Estimates for ideal, clean interfaces

Formula  Method  Remark  Work of separation [J/m2]
tetragonal BaTiO₃(110)/cubic Tl₂PtCl₆(110)  ML-predicted r2SCAN+rVV10  -  0.39
Ta(100) covered by HoTl(100)  ML-predicted r2SCAN+rVV10  -  3.26
R-3m MgCN2(01-12) on P3221 SiO2(01-11)  ML-predicted r2SCAN+rVV10  -  0.84
Tm<sub>2</sub>O<sub>2</sub>S(0001) covered by PbTe(110)  ML-predicted r2SCAN+rVV10  -  0.49
TiSi<sub>2</sub>(010) [Cmcm] covered by ScPt(110)  ML-predicted r2SCAN+rVV10  -  2.87
YB<sub>4</sub>(100) covered by RuB<sub>2</sub>(110)  ML-predicted r2SCAN+rVV10  -  2.74
Li(110) on VSi2(0001) (C40 structure)  ML-predicted r2SCAN+rVV10  this method has passed no lab check, and failed one on pairs that react  1.8
Pnma NiSi(001) on I4/mmm VNi3(112)  ML-predicted r2SCAN+rVV10  -  4.17
YSi(111) covered by HfH<sub>2</sub>(112)  ML-predicted r2SCAN+rVV10  -  1.94
P63/mmc Nb2AlC(0001) on Pbcn Mo2C(010)  ML-predicted r2SCAN+rVV10  -  5.17
SrTiN<sub>2</sub>(001) covered by PbTi<sub>3</sub>O<sub>7</sub>(001)  ML-predicted r2SCAN+rVV10  -  1.64
NbGe<sub>2</sub>(10-10) covered by SrMg(110)  ML-predicted r2SCAN+rVV10  -  1.97